Estimates, from a fitted model

For each compound: ML-estimated volume per atom [Å³ per atom]; ML-estimated bulk modulus [GPa]; ML-estimated maximum zone-centre phonon frequency [cm^-1]
KEuGeSe4 (P21), 28.8 24 290
ErCo4Cu3O12, 9.22 210 632
K4YAsO4F4, 16.72 46 787
NaNd0.25Y0.75Ga4Se8 (Fddd, No. 70), 25.2 36 305
RbPSnS4, 27.1 16 553
Rb2K2WO5 (P4_2/mnm, No. 136), 19.48 36 818
Cu4NiGe2Te7, 25.5 53 240
PtW2, 15.43 330 237
Y6FeBr3N12, 16.21 90 1136
Rb3AlAs2Se6, 31.1 17 377
KLuO2, 15.29 90 495
CuF2(H2O)2(C4H4B2), 9.72 15 3538
CuH2MoS5, 18.70 21 1729
V2SrAg2CuO8, 13.22 76 907
N2H8VO3F, 8.55 26 3170
KC6Br4O2, 19.85 11 1865